According to ML-r²SCAN with HSE06's shift, amorphous N90Zr10 oxide (remark: a learned potential made the glass; this method failed a lab check) has a predicted E_g (Tauc) of 4.36 eV. At the ML-r²SCAN with HSE06's shift level, amorphous Ni oxynitride with 11% N (remark: a learned potential made the glass; this method failed a lab check) shows a predicted E_g (Tauc) of 3.47 eV. According to ML-r²SCAN with HSE06's shift, amorphous Ge0.54Ta0.38Ti0.08O2.19 (remark: a learned potential made the glass; this method failed a lab check) has a predicted E_g (Tauc) of 4.85 eV. According to ML-r²SCAN with HSE06's shift, amorphous P2O5 (remark: a learned potential made the glass; this method failed a lab check) has a predicted E_g (Tauc) of 7.15 eV. At the ML-r²SCAN with HSE06's shift level, non-crystalline W₀.₅₂Y₀.₄₈Ox (remark: a learned potential made the glass; this method failed a lab check) shows a predicted E_g (Tauc) of 4.35 eV. At the ML-r²SCAN with HSE06's shift level, amorphous Hf0.36Si0.23Al0.23Lu0.18O1.795 (remark: a learned potential made the glass; this method failed a lab check) shows a predicted E_g (Tauc) of 5.85 eV. At the ML-r²SCAN with HSE06's shift level, amorphous P64Mg36 oxynitride with 63% N (remark: a learned potential made the glass; this method failed a lab check) shows a predicted E_g (Tauc) of 5.14 eV. At the ML-r²SCAN with HSE06's shift level, amorphous Sb34Te59S7 (remark: a learned potential made the glass; this method failed a lab check) shows a predicted E_g (Tauc) of 0.66 eV. At the ML-r²SCAN with HSE06's shift level, amorphous Ga8S9Se83 (remark: a learned potential made the glass; this method failed a lab check) shows a predicted E_g (Tauc) of 1.39 eV. At the ML-r²SCAN with HSE06's shift level, amorphous As45Sb29Te20S6 (remark: a learned potential made the glass; this method failed a lab check) shows a predicted E_g (Tauc) of 0.49 eV. At the ML-r²SCAN with HSE06's shift level, amorphous P10Se47Te43 (remark: a learned potential made the glass; this method failed a lab check) shows a predicted E_g (Tauc) of 0.79 eV. According to ML-r²SCAN with HSE06's shift, amorphous Si0.64Ge0.23B0.13O1.935 (remark: a learned potential made the glass; this method failed a lab check) has a predicted E_g (Tauc) of 6.21 eV. According to ML-r²SCAN with HSE06's shift, amorphous Ge10In5Se85 (remark: a learned potential made the glass; this method failed a lab check) has a predicted E_g (Tauc) of 1.50 eV. At the ML-r²SCAN with HSE06's shift level, amorphous Si0.57Al0.38Y0.05OxNy (N/(N+O) = 0.45) (remark: a learned potential made the glass; this method failed a lab check) shows a predicted E_g (Tauc) of 5.01 eV. At the ML-r²SCAN with HSE06's shift level, amorphous As9Sb13Sc14Te64 (remark: a learned potential made the glass; this method failed a lab check) shows a predicted E_g (Tauc) of 0.83 eV. According to ML-r²SCAN with HSE06's shift, amorphous Si71N29 oxynitride with 41% N (remark: a learned potential made the glass; this method failed a lab check) has a predicted E_g (Tauc) of 4.60 eV. At the ML-r²SCAN with HSE06's shift level, amorphous Hf0.68Zr0.16Ta0.13Ge0.03O2.065 (remark: a learned potential made the glass; this method failed a lab check) shows a predicted E_g (Tauc) of 5.04 eV. According to ML-r²SCAN with HSE06's shift, amorphous Ta0.32Hf0.26Nb0.22Zr0.2O2.27 (remark: a learned potential made the glass; this method failed a lab check) has a predicted E_g (Tauc) of 4.47 eV. At the ML-r²SCAN with HSE06's shift level, amorphous Si40La23Ti20Zr17 oxide (remark: a learned potential made the glass; this method failed a lab check) shows a predicted E_g (Tauc) of 4.60 eV. According to ML-r²SCAN with HSE06's shift, amorphous La0.59Ga0.41O1.5 (remark: a learned potential made the glass; this method failed a lab check) has a predicted E_g (Tauc) of 4.77 eV. At the ML-r²SCAN with HSE06's shift level, amorphous As49Si22W29 (remark: a learned potential made the glass; this method failed a lab check) shows a predicted E_g (Tauc) of 1.95 eV. According to ML-r²SCAN with HSE06's shift, amorphous Zr0.92Zn0.08O1.92 (remark: a learned potential made the glass; this method failed a lab check) has a predicted E_g (Tauc) of 5.06 eV. At the ML-r²SCAN with HSE06's shift level, amorphous La0.84Si0.16O1.58 (remark: a learned potential made the glass; this method failed a lab check) shows a predicted E_g (Tauc) of 5.20 eV. At the ML-r²SCAN with HSE06's shift level, amorphous In54Se30Si16 (remark: a learned potential made the glass; this method failed a lab check) shows a predicted E_g (Tauc) of 0.48 eV. According to ML-r²SCAN with HSE06's shift, amorphous Ba85Mo15 oxide (remark: a learned potential made the glass; this method failed a lab check) has a predicted E_g (Tauc) of 3.69 eV. According to ML-r²SCAN with HSE06's shift, amorphous Se11Te39W50 (remark: a learned potential made the glass; this method failed a lab check) has a predicted E_g (Tauc) of 1.68 eV. According to ML-r²SCAN with HSE06's shift, amorphous Ge44Sb15Ta41 (remark: a learned potential made the glass; this method failed a lab check) has a predicted E_g (Tauc) of 1.92 eV. According to ML-r²SCAN with HSE06's shift, amorphous Al0.45Hf0.22Lu0.21Si0.12O1.67 (remark: a learned potential made the glass; this method failed a lab check) has a predicted E_g (Tauc) of 5.87 eV. At the ML-r²SCAN with HSE06's shift level, amorphous Ag5As42Si53 (remark: a learned potential made the glass; this method failed a lab check) shows a predicted E_g (Tauc) of 1.03 eV. According to ML-r²SCAN with HSE06's shift, amorphous Bi0.36Zr0.31Te0.28La0.05O1.795 (remark: a learned potential made the glass; this method failed a lab check) has a predicted E_g (Tauc) of 3.63 eV. At the ML-r²SCAN with HSE06's shift level, amorphous Ag7Se18Te58Ti17 (remark: a learned potential made the glass; this method failed a lab check) shows a predicted E_g (Tauc) of 0.73 eV. According to ML-r²SCAN with HSE06's shift, amorphous La0.59Sr0.41O1.295 (remark: a learned potential made the glass; this method failed a lab check) has a predicted E_g (Tauc) of 4.40 eV.